Machine-learning estimates:

Ga₁₁La₃ (space group No. 71)
functional: ML-r2SCAN
predicted electronic band gap: 0.00 eV

In0.375Al0.625P/GaAs on In0.4375Ga0.5625As(001)
functional: ML-HSE06+SOC
remark: this method failed a lab check
electron barrier from In₀.₃₇₅Al₀.₆₂₅P into GaAs: -0.25 eV

SrS3 (space group P-421m), N on S's site
functional: ML-r2SCAN with HSE06 band edges
remark: further charges may be stable
(0/−) level relative to the valence band maximum: 1.70 eV

Ga2Te6Pd2S (space group P212121), (001) surface
functional: ML-r2SCAN+rVV10
E_vac − E_VBM: 5.16 eV